Rough figures, taken from calculations and perturbed at random

[approximate r2SCAN meta-GGA] ZrSiO4 (I41/amd, No. 141), diffusion of the Cl_O-Va_O complex, zircon-type, charge state +1 (remark: At the highest saddle the closed shell isn't the lowest electronic state): migration barrier for 3D diffusion = 3.88 eV
[approximate HSE06 hybrid DFT] monoclinic ZrO2 (P21/c), Ge on Zr's site next to Mg on Zr's site (remark: the host may rearrange around Ge_Zr–Mg_Zr(0)): association energy (energy released on pairing) for neutral pair from neutral constituents = 0.73 eV
[approximate HSE06 hybrid DFT] SiC (F-43m, No. 216), diffusion of the Se_Si-Va_Si complex, 3C, charge state 0, unpaired electrons: 2 (remark: In r2SCAN the search met a form with two or more host atoms on other elements' sites, 1.6 eV under the path's top): migration barrier for 3D diffusion = 5.41 eV
[approximate HSE06 hybrid DFT] β-Ga2O3 (C2/m), Li on Ga's site next to S on O's site: association energy (energy released on pairing) for (Li_Ga-S_O)× from Li_Ga′′ + S_O•• = 2.07 eV